# Output of a DFT surrogate for real and hypothetical materials

Within ML-r2SCAN+rVV10 with HSE06 band edges, Sc2O2S(0001) [P63/mmc] contacted by ScNi2(111) [Fd-3m] (remark: this method failed a lab check) is found to have an n-type barrier height of 0.61 eV. Ba4Te3S in #47 was studied in ML-r2SCAN+rVV10, where its shear modulus μ equals 20.1 GPa. a Cu2CaS2(0001) slab in #164 (from the bulk band edges) was studied in ML-r²SCAN, where its E_vac − E_VBM equals 4.69 eV. Ca on the O site in V2SrAg2BaO8 in #147 was studied in ML-r2SCAN with HSE06 band edges (remark: further charges may be stable), where its charge-state transition level (+/0) referenced to the VBM equals 2.97 eV. RhPbTeO6 in #163 was studied in ML-r²SCAN, where its shear modulus μ equals 45.7 GPa. CsSO3F (cesium fluorosulfate) in #14 was studied in ML-HSE06, on the structure from r2SCAN, where its high-frequency dielectric constant (HSE06) equals 2.12. Within ML-r²SCAN, Ti0.52Ta0.37Si0.11O2.185 glass (remark: a learned potential made the glass) is found to have an energy of formation per atom of -2.82 eV atom⁻¹. Within ML-r2SCAN+rVV10, CoAl(110) on W2C(101) (remark: this method failed a lab check) is found to have a work of separation (WoS) of 3.79 J/m^2. The (20-25) surface of Ta2B2C in R-3m was studied in ML-r²SCAN, where its surface energy equals 2.26 J/m^2. Within ML-r2SCAN with HSE06 band edges, GaN(0001) contacted by LaS (remark: this method failed a lab check) is found to have an n-type barrier height of 0.26 eV. As vacancy in LaZn3As3 in P63/mmc was studied in ML-r2SCAN with HSE06 band edges (remark: further charges may be stable), where its charge-state transition level (0/-) referenced to the VBM equals 0.54 eV. BeB2HfN4 in #7 was studied in ML-r²SCAN, where its ε_∞ (r2SCAN) equals 5.91.